Estimated by a model fitted to DFT

Task: estimate the ML-HSE06 result for W at a Hf site beside a Ta_Hf substitution in polar orthorhombic HfO2 (remark: shallow levels aren't counted).
Answer: location of ε(+2/+1) above the valence band edge 3.32 eV

Task: estimate the ML-predicted HSE06 result for In on Zr's site next to a vacancy of Hf in Hf0.5Zr0.5O2 in hafnia's polar orthorhombic form, with Hf and Zr in alternate (001) planes (remark: shallow levels aren't counted).
Answer: transition level above valence band (0/-1) 1.05 eV

Q: What does surrogate HSE06 give for the Fe_Al-Li_i complex in wurtzite AlN [P63mc] (remark: shallow levels aren't counted)?
A: The +1/0 charge-state transition energy above the VBM is 2.45 eV.

Q: What does estimated HSE06 give for the 1NN complex of the Zn-on-Si substitution with B occupying one Si site in α-quartz SiO2 [P3221] (remark: shallow levels aren't counted)?
A: The transition level above valence band (-1/-2) is 3.15 eV.

Task: estimate the ML-predicted HSE06 result for a nearest-neighbor pair of a K_i interstitial and a S_Si substitution in 4H-SiC [P63mc] (remark: shallow levels aren't counted).
Answer: transition level above valence band (+2/+1) 1.52 eV

Task: estimate the ML-predicted HSE06 result for N on O's site next to interstitial Cl in bixbyite In2O3 (remark: shallow levels aren't counted).
Answer: ε(+3/+2) − E_V 1.01 eV

Q: What does surrogate HSE06 give for one Mg atom in place of a host Zr atom adjacent to substitutional Ca on the Zr site in monoclinic ZrO2 [P21/c] (remark: shallow levels aren't counted)?
A: The 0/-2 thermodynamic level (from VBM) is 1.33 eV.

Task: estimate the ML-estimated HSE06 result for one Ti atom in place of a host Ga atom and the Al_Ga substitutional defect side by side in wurtzite GaN (remark: shallow levels aren't counted).
Answer: transition level above valence band (+1/0) 2.85 eV

Task: estimate the surrogate HSE06 result for the 1NN complex of Sc at a site normally held by B with substitutional P on the B site in h-BN [P63/mmc] (remark: shallow levels aren't counted).
Answer: 0/-1 charge-state transition energy above the VBM 4.7 eV

Q: What does surrogate HSE06 give for the In_O-Re_In pair in InGaZnO4 [P2/m] (an ordered alloy) (remark: shallow levels aren't counted)?
A: The position of the +7/+6 level above the VBM is 0.68 eV.

Q: What does surrogate HSE06 give for the Te_O substitutional defect and the Be_Ti substitutional defect side by side in anatase TiO2 [I41/amd] (remark: shallow levels aren't counted)?
A: The transition level above valence band (+2/0) is 2.07 eV.

Task: estimate the ML-predicted HSE06 result for the first-neighbour pair formed by Mo occupying one Ga site and a single C atom replacing O in β-Ga2O3 [C2/m] (remark: shallow levels aren't counted).
Answer: 0/-1 ionization level above the VBM 3.49 eV